Machine-learning estimates, not calculations

a monoclinic MoO2(10-1)/Sc2C(10-10) junction was studied in surrogate r2SCAN+rVV10, where its W_sep equals 2.51 J/m^2.

a V2AlC(10-10)/Zr2Si(101) junction was studied in surrogate r2SCAN+rVV10, where its W_sep equals 2.39 J/m^2.

Within surrogate r2SCAN+rVV10, Pm-3m BaNbO3(100) on I-4 ZnAl2Te4(100) (remark: this method failed a lab check: work of separation) is found to have a W_sep of 0.65 J/m^2.

a LiRhO2(10-14)/tetragonal GeO2(110) junction was studied in surrogate r2SCAN+rVV10, where its W_sep equals 1.39 J/m^2.

a Ti(10-10)/MoP2(010) junction was studied in surrogate r2SCAN+rVV10, where its W_sep equals 4.21 J/m^2.

Within surrogate r2SCAN+rVV10, a TiAlN2(001) [rock salt (100)]/MoB2(10-11) junction is found to have a W_sep of 3.19 J/m^2.

Within surrogate r2SCAN+rVV10, Pm-3m Pd3Sn(111) on Pm-3n Mo3Ga(100) is found to have a W_sep of 3.58 J/m^2.

Within surrogate r2SCAN+rVV10, an Ag2GeS3(110)/LuVO4(100) junction is found to have a W_sep of 0.6 J/m^2.

Within surrogate r2SCAN+rVV10, a SrGa4(101)/Sn(100) junction is found to have a W_sep of 1.15 J/m^2.

Within surrogate r2SCAN+rVV10, a ScTaO4(11-1)/Sr4P2O(001) junction is found to have a W_sep of 0.93 J/m^2.

a SiO2(100) (I-42d)/CaMgC2O6(10-14) junction was studied in surrogate r2SCAN+rVV10, where its W_sep equals 1.71 J/m^2.

Within surrogate r2SCAN+rVV10, an YCu5(0001)/CaAgAs(10-10) junction (remark: this method failed a lab check: work of separation) is found to have a W_sep of 2.39 J/m^2.

Within surrogate r2SCAN+rVV10, a RbCl(100)/CaWO4(001) junction is found to have a W_sep of 0.31 J/m^2.

a NaInS2(10-14)/orthorhombic BaTiO3(010) junction was studied in surrogate r2SCAN+rVV10, where its W_sep equals 0.67 J/m^2.

Within surrogate r2SCAN+rVV10, Pm-3m MgPd(100) on Cmcm CaPtO3(010) (remark: this method failed a lab check: work of separation) is found to have a W_sep of 4.31 J/m^2.

Pbam Ru5Si3(010) on P63/mmc CuS(0001) was studied in surrogate r2SCAN+rVV10, where its W_sep equals 2.13 J/m^2.

Within surrogate r2SCAN+rVV10, an YbHg(110)/Y2BiO2(103) junction is found to have a W_sep of 1.39 J/m^2.

Within surrogate r2SCAN+rVV10, a VN(100)/PrB6(111) junction is found to have a W_sep of 1.37 J/m^2.

Within surrogate r2SCAN+rVV10, a Cu3Al(100)/rhombohedral Ga2O3(0001) junction (remark: this method failed a lab check: work of separation) is found to have a W_sep of 1.8 J/m^2.

Within surrogate r2SCAN+rVV10, a MgPd(100)/AgIn5Se8(001) junction (remark: this method failed a lab check: work of separation) is found to have a W_sep of 1.32 J/m^2.

a WSi2(110)/YbIn(100) junction was studied in surrogate r2SCAN+rVV10, where its W_sep equals 2.51 J/m^2.

a Mo2N(101)/Mo5Ge3(100) junction was studied in surrogate r2SCAN+rVV10, where its W_sep equals 3.77 J/m^2.

a PrH2(111)/PaN(111) junction was studied in surrogate r2SCAN+rVV10, where its W_sep equals 2.08 J/m^2.

Within surrogate r2SCAN+rVV10, a MgO(100)/BaCeO3(001) junction is found to have a W_sep of 0.85 J/m^2.

Al(111) on ZrN(110) (rock salt structure) was studied in surrogate r2SCAN+rVV10 (remark: this method has passed no lab check, and failed one on pairs that react), where its W_sep equals 2.98 J/m^2.

Within surrogate r2SCAN+rVV10, a NbPd3(101)/Ti5Al2C3(0001) junction is found to have a W_sep of 4.26 J/m^2.

Within surrogate r2SCAN+rVV10, a NbP(101)/KHoS2(0001) junction (remark: this method failed a lab check: work of separation) is found to have a W_sep of 0.36 J/m^2.

Within surrogate r2SCAN+rVV10, a NdMg2(111)/BaCO3(001) junction (remark: this method failed a lab check: work of separation) is found to have a W_sep of 0.91 J/m^2.

Within surrogate r2SCAN+rVV10, Pm-3m ScRh3(110) on Fm-3m Pd(110) is found to have a W_sep of 4.9 J/m^2.

P-3m1 Ho2O2Se(0001) on F-43m BAs(111)A was studied in surrogate r2SCAN+rVV10, where its W_sep equals 2.14 J/m^2.

Within surrogate r2SCAN+rVV10, a BaPd(111)/RbHoO2(10-14) junction (remark: this method failed a lab check: work of separation) is found to have a W_sep of 0.73 J/m^2.

C2/m Sr2Ru3O10(100) on I-42m Cu2ZnGeSe4(101) was studied in surrogate r2SCAN+rVV10 (remark: this method failed a lab check: work of separation), where its W_sep equals 0.7 J/m^2.